These calculated values have been blurred a little, so none is exact

{"formula": "HfO2", "sg": "Pca21", "case": "nearest-neighbor pair of a Ta_Hf substitution and a C_O substitution", "xc": "approximate HSE06", "ε(+3/-1) − E_V [eV]": 3.03}